Surrogate-model predictions for possibly hypothetical materials (not simulated directly):

Ni(111) coating on rock salt-structured TiN(110) by ML-r2SCAN+rVV10 (remark: this method failed a lab check) -> work of separation 3.60 J/m²
Co(0001) coating on rutile-structured MgF2(100) by ML-r2SCAN+rVV10 (remark: this method failed a lab check) -> work of separation 0.39 J/m²
W(110) on TaC(110) (rock salt structure) by ML-r2SCAN+rVV10 (remark: this method failed a lab check) -> work of separation 5.40 J/m²
Rh(111) coating on CuAl2-structured W2B(101) by ML-r2SCAN+rVV10 (remark: this method failed a lab check) -> work of separation 5.51 J/m²
Pt(111) coating on rhombohedral MoB2-structured MoB2(10−14) by ML-r2SCAN+rVV10 (remark: this method failed a lab check) -> work of separation 4.01 J/m²
Ru(0001) coating on Ta-ended aluminium diboride-structured TaB2(0001) by ML-r2SCAN+rVV10 (remark: this method failed a lab check) -> work of separation 6.18 J/m²
Ba(110) coating on TaN(110) (rock salt type) by ML-r2SCAN+rVV10 (remark: this method failed a lab check) -> work of separation 2.23 J/m²
Mg(0001) coating on N-ended TaN(11−21) (ε-TaN type) by ML-r2SCAN+rVV10 (remark: this method failed a lab check) -> work of separation 2.10 J/m²
Ce(111) coating on HfO2(101) (tetragonal zirconia type) by ML-r2SCAN+rVV10 (remark: this method failed a lab check) -> work of separation 1.79 J/m²
Ta(110) coating on zircon-structured HfSiO4(100) by ML-r2SCAN+rVV10 (remark: this method failed a lab check) -> work of separation 1.59 J/m²
Pd(001) coating on FeSi-structured CoSi(001) by ML-r2SCAN+rVV10 (remark: this method failed a lab check) -> work of separation 4.10 J/m²
Hf(0001) on TaSi2(10−11) (C40 structure) by ML-r2SCAN+rVV10 (remark: this method failed a lab check) -> work of separation 4.09 J/m²
Ag(001) on Mg2SiO4(100) (olivine structure) by ML-r2SCAN+rVV10 (remark: this method failed a lab check) -> work of separation 0.80 J/m²
Sr(111) coating on rhombohedral MoB2-structured MoB2(01−12) by ML-r2SCAN+rVV10 (remark: this method failed a lab check) -> work of separation 2.35 J/m²
Cr(110) coating on spinel-structured MgGa2O4(001) by ML-r2SCAN+rVV10 (remark: this method failed a lab check) -> work of separation 1.46 J/m²
V(110) coating on CrB-structured NbB(111) by ML-r2SCAN+rVV10 (remark: this method failed a lab check) -> work of separation 5.07 J/m²
Cr(110) coating on litharge-structured SnO(001) by ML-r2SCAN+rVV10 (remark: this method failed a lab check) -> work of separation 1.60 J/m²
Rh(001) coating on Si-ended FeSi-structured CoSi(111) by ML-r2SCAN+rVV10 (remark: this method failed a lab check) -> work of separation 4.65 J/m²
TiN(001) coating on rock salt-structured LiCl(110) by ML-r2SCAN+rVV10 (remark: this method failed a lab check) -> work of separation 0.47 J/m²
K(110) coating on matlockite-structured BiOCl(001) by ML-r2SCAN+rVV10 (remark: this method failed a lab check) -> work of separation 0.50 J/m²
Fe(110) on AlPO4(10−12) (berlinite structure) by ML-r2SCAN+rVV10 (remark: this method failed a lab check) -> work of separation 1.08 J/m²
CuAu(101) coating on ZrO2(210) (polar orthorhombic hafnia type) by ML-r2SCAN+rVV10 (remark: this method failed a lab check) -> work of separation 1.02 J/m²
Al3Sc(111) coating on rhombohedral perovskite-structured LaAlO3(10−14) by ML-r2SCAN+rVV10 (remark: this method failed a lab check) -> work of separation 1.27 J/m²
Rh(111) coating on ZrO2(210) (polar orthorhombic hafnia type) by ML-r2SCAN+rVV10 (remark: this method failed a lab check) -> work of separation 1.53 J/m²
Fe(110) coating on In2O3(11−20) (corundum type) by ML-r2SCAN+rVV10 (remark: this method failed a lab check) -> work of separation 2.58 J/m²
Sn(100) on YVO4(100) (zircon structure) by ML-r2SCAN+rVV10 (remark: this method failed a lab check) -> work of separation 0.45 J/m²
Mg(0001) coating on rock salt-structured KCl(001) by ML-r2SCAN+rVV10 (remark: this method failed a lab check) -> work of separation 0.19 J/m²
Re(0001) coating on Ta-ended 211 MAX-structured Ta2AlC(0001) by ML-r2SCAN+rVV10 (remark: this method failed a lab check) -> work of separation 5.84 J/m²
Au(111) coating on M′-fergusonite-structured YTaO4(010) by ML-r2SCAN+rVV10 (remark: this method failed a lab check) -> work of separation 0.51 J/m²
Cu3Au(111) on WB(112) (α-MoB structure) by ML-r2SCAN+rVV10 (remark: this method failed a lab check) -> work of separation 3.17 J/m²
NiAl(110) on LiCl(001) (rock salt structure) by ML-r2SCAN+rVV10 (remark: this method failed a lab check) -> work of separation 0.25 J/m²
Cu(111) coating on thortveitite-structured Y2Si2O7(110) by ML-r2SCAN+rVV10 (remark: this method failed a lab check) -> work of separation 0.87 J/m²